Neural-network predictions for possibly hypothetical materials (not simulated directly).

Q: What does ML-r²SCAN+rVV10 give for the P6<sub>3</sub>/mmc Zn (0001)/P4<sub>2</sub>/nmc HfO<sub>2</sub> (001) interface (remark: this method failed a lab check)?
A: The work per unit area to separate the interface into two free surfaces is 0.5 J/m2.

Task: estimate the ML-r²SCAN result for AlSi<sub>2</sub>AgRhS<sub>7</sub> [#1] (evaluated at temperature T = 300 K).
Answer: isotopically pure lattice thermal conductivity 2.5 W/m·K